Machine-learning estimates, not calculations

{"compound": "film of Ccce AuSn4(001) on I41/amd Sn(100)", "method": "ML-estimated r²SCAN+rVV10", "work of separation [J/m²]": 0.95}
{"compound": "P-3m1 BaMg2P2(0001) on P2/c YTaO4(001)", "method": "ML-estimated r²SCAN+rVV10", "work of separation [J/m²]": 0.94}
{"compound": "film of C2/m Ni3Sn4(001) on I4/mmm Pt2Si(100)", "method": "ML-estimated r²SCAN+rVV10", "work of separation [J/m²]": 2.61}
{"compound": "film of Pm-3m LuMg(111) on Fm-3m PaN(111)", "method": "ML-estimated r²SCAN+rVV10", "work of separation [J/m²]": 2.4}
{"compound": "Pm-3m TbMg(100) on I41/amd Sn(101)", "method": "ML-estimated r²SCAN+rVV10", "work of separation [J/m²]": 2.45}
{"compound": "P4/mbm Nb3Si2(110) on Pm-3m ScPt3(110)", "method": "ML-estimated r²SCAN+rVV10", "work of separation [J/m²]": 5.36}
{"compound": "film of I4/mcm Co2B(110) on Pm-3m Ti3AlC(100)", "method": "ML-estimated r²SCAN+rVV10", "work of separation [J/m²]": 4.42}
{"compound": "film of Pm-3m ScRh3(111) on C2/m In2Si2O7(110)", "method": "ML-estimated r²SCAN+rVV10", "remark": "this method failed a lab check: work of separation", "work of separation [J/m²]": 2.05}
{"compound": "film of P-6m2 WC(11-20) on Pnnm PtGe2(110)", "method": "ML-estimated r²SCAN+rVV10", "work of separation [J/m²]": 3.02}
{"compound": "CoAl(110) in contact with W-terminated WC(0001)", "method": "ML-estimated r²SCAN+rVV10", "remark": "this method has passed no lab check, and failed one on pairs that react", "work of separation [J/m²]": 4.86}
{"compound": "film of F-43m SiC(111)B on P213 FeSi(100)", "method": "ML-estimated r²SCAN+rVV10", "work of separation [J/m²]": 3.68}
{"compound": "film of Pm-3m YAg(111) on Im-3m W(111)", "method": "ML-estimated r²SCAN+rVV10", "work of separation [J/m²]": 3.33}